Machine-learning estimates, not calculations

## monoclinic HfO2 (space group P21/c), Br on O's site next to a vacancy of Hf
ML-DFT-HSE06 results
binding energy (positive if they attract) (Br_O(+1) + v_Hf(-4) → Br_O–v_Hf(-3)): 3.28 eV

## 4H-carborundum (space group P6_3mc), Al atom occupying a C lattice site next to an Ag atom occupying a C lattice site
surrogate DFT-HSE06 results
binding energy (positive if they attract) (Ag_C(+1) + Al_C(+1) → Ag_C–Al_C(+2)): 1.4 eV